Fe4 Pt3 (No. 12), (11-2) surface | ML-r2SCAN meta-GGA | surface energy σ 1.87 J m⁻²
Cs1 Se4 Si1 Tm1 (No. 19) | ML-r²SCAN and r²SCAN+rVV10 | ε(0) 9.2